Al0.9375Ga0.0625As/Zn0.25Cd0.125Mg0.625S0.875Te0.125 heterostructure, strained to In0.3125Ga0.6875As (001) by ML-HSE06 with spin–orbit coupling (remark: this method failed a lab check) → conduction band step from the first layer to the second layer -0.03 eV
In0.8125Ga0.1875As/In0.875Al0.125As0.875P0.125 heterostructure, strained to InP (110) by ML-HSE06 with spin–orbit coupling (remark: this method failed a lab check) → conduction band step from the first layer to the second layer 0.19 eV
Si0.09375Ge0.90625/In0.3125Ga0.6875As0.4375Sb0.5625 on Al0.1875Ga0.8125Sb(001) by ML-HSE06 with spin–orbit coupling (remark: this method failed a lab check) → conduction band step from the first layer to the second layer 0.31 eV
CdS/In0.75Ga0.25As heterostructure, strained to InP (001) by ML-HSE06 with spin–orbit coupling (remark: this method failed a lab check) → conduction band step from the first layer to the second layer -0.22 eV
AlP/In0.3125Al0.6875As heterostructure, strained to InAs (001) by ML-HSE06 with spin–orbit coupling (remark: this method failed a lab check) → conduction band step from the first layer to the second layer 0.42 eV
Zn0.5625Mg0.4375Se0.0625Te0.9375/Zn0.3125Mg0.6875Te heterostructure, strained to Zn0.3125Mg0.6875Te (001) by ML-HSE06 with spin–orbit coupling (remark: this method failed a lab check) → conduction band step from the first layer to the second layer 0.16 eV
AlAs0.875Sb0.125/AlAs0.625P0.375 heterostructure, strained to GaAs (001) by ML-HSE06 with spin–orbit coupling (remark: this method failed a lab check) → conduction band step from the first layer to the second layer -0.14 eV
Hg0.1875Mg0.8125S/In0.125Al0.75Ga0.125As heterostructure, strained to GaAs (001) by ML-HSE06 with spin–orbit coupling (remark: this method failed a lab check) → conduction band step from the first layer to the second layer 0.45 eV
AlAs/Al0.1875Ga0.8125As0.75P0.25 heterostructure, strained to AlP0.6875Sb0.3125 (110) by ML-HSE06 with spin–orbit coupling (remark: this method failed a lab check) → conduction band step from the first layer to the second layer 0.05 eV
AlAs/Ge0.875Sn0.125 heterostructure, strained to Si0.5Ge0.5 (001) by ML-HSE06 with spin–orbit coupling (remark: this method failed a lab check) → conduction band step from the first layer to the second layer 0.04 eV
Si0.65625Ge0.21875Sn0.125/Si0.25Ge0.75 heterostructure, strained to GaAs (110) by ML-HSE06 with spin–orbit coupling (remark: this method failed a lab check) → conduction band step from the first layer to the second layer 0.20 eV
Si0.25Ge0.75/Si0.59375Ge0.40625 heterostructure, strained to Si (001) by ML-HSE06 with spin–orbit coupling (remark: this method failed a lab check) → conduction band step from the first layer to the second layer -0.13 eV
MgS/Al0.1875Ga0.8125As0.75P0.25 on Ge(110) by ML-HSE06 with spin–orbit coupling (remark: this method failed a lab check) → conduction band step from the first layer to the second layer -0.27 eV
MgS0.625Te0.375/In0.1875Al0.8125As heterostructure, strained to InP (001) by ML-HSE06 with spin–orbit coupling (remark: this method failed a lab check) → conduction band step from the first layer to the second layer -0.28 eV
Si/Si0.78125Ge0.21875 heterostructure, strained to Ge (110) by ML-HSE06 with spin–orbit coupling (remark: this method failed a lab check) → conduction band step from the first layer to the second layer 0.12 eV
Ge/GaP0.6875Sb0.3125 on GaAs(001) by ML-HSE06 with spin–orbit coupling (remark: this method failed a lab check) → conduction band step from the first layer to the second layer 0.27 eV
In0.1875Ga0.8125As/Zn0.25Mg0.75Se0.75Te0.25 heterostructure, strained to GaAs (001) by ML-HSE06 with spin–orbit coupling (remark: this method failed a lab check) → conduction band step from the first layer to the second layer 0.54 eV
Si0.0625Ge0.9375/Si0.96875Ge0.03125 heterostructure, strained to Ge (001) by ML-HSE06 with spin–orbit coupling (remark: this method failed a lab check) → conduction band step from the first layer to the second layer -0.76 eV
In0.375Al0.625As/In0.5Ga0.5As on GaSb(001) by ML-HSE06 with spin–orbit coupling (remark: this method failed a lab check) → conduction band step from the first layer to the second layer -0.67 eV
InP/Si0.0625Ge0.9375 heterostructure, strained to InP (001) by ML-HSE06 with spin–orbit coupling (remark: this method failed a lab check) → conduction band step from the first layer to the second layer -0.18 eV
InAs/In0.3125Al0.6875As0.875Sb0.125 heterostructure, strained to InP (001) by ML-HSE06 with spin–orbit coupling (remark: this method failed a lab check) → conduction band step from the first layer to the second layer 0.94 eV
MgS0.4375Se0.5625/AlAs heterostructure, strained to InP (001) by ML-HSE06 with spin–orbit coupling (remark: this method failed a lab check) → conduction band step from the first layer to the second layer -0.27 eV
AlAs/Al0.25Ga0.75As heterostructure, strained to In0.25Ga0.75As (001) by ML-HSE06 with spin–orbit coupling (remark: this method failed a lab check) → conduction band step from the first layer to the second layer -0.04 eV
Al0.125Ga0.875P/Al0.5Ga0.5P heterostructure, strained to GaP0.9375Sb0.0625 (001) by ML-HSE06 with spin–orbit coupling (remark: this method failed a lab check) → conduction band step from the first layer to the second layer -0.19 eV
MgSe0.8125Te0.1875/In0.75Al0.25As0.75Sb0.25 heterostructure, strained to GaSb (001) by ML-HSE06 with spin–orbit coupling (remark: this method failed a lab check) → conduction band step from the first layer to the second layer -0.94 eV
ZnS0.125Te0.875/In0.5625Al0.4375As0.75Sb0.25 heterostructure, strained to GaSb (001) by ML-HSE06 with spin–orbit coupling (remark: this method failed a lab check) → conduction band step from the first layer to the second layer -0.75 eV
In0.375Ga0.625P/In0.25Al0.75As0.6875Sb0.3125 heterostructure, strained to Ge (110) by ML-HSE06 with spin–orbit coupling (remark: this method failed a lab check) → conduction band step from the first layer to the second layer -0.20 eV
AlAs/Al0.1875Ga0.8125As0.75P0.25 heterostructure, strained to GaAs (001) by ML-HSE06 with spin–orbit coupling (remark: this method failed a lab check) → conduction band step from the first layer to the second layer 0.16 eV
InAs0.6875P0.25Sb0.0625/Al0.25Ga0.75As heterostructure, strained to AlAs (110) by ML-HSE06 with spin–orbit coupling (remark: this method failed a lab check) → conduction band step from the first layer to the second layer 0.65 eV
Mg0.3125Cd0.125Zn0.5625O/Al0.125Ga0.875N heterostructure, strained to Al0.1875Ga0.8125N (0001) by ML-HSE06 with spin–orbit coupling (remark: this method failed a lab check) → conduction band step from the first layer to the second layer 0.43 eV
AlAs0.4375P0.5625/Al0.125Ga0.875As heterostructure, strained to GaAs (001) by ML-HSE06 with spin–orbit coupling (remark: this method failed a lab check) → conduction band step from the first layer to the second layer 0.25 eV
Al0.4375Ga0.5625As0.5625P0.4375/In0.5Al0.5P heterostructure, strained to InP (001) by ML-HSE06 with spin–orbit coupling (remark: this method failed a lab check) → conduction band step from the first layer to the second layer 0.05 eV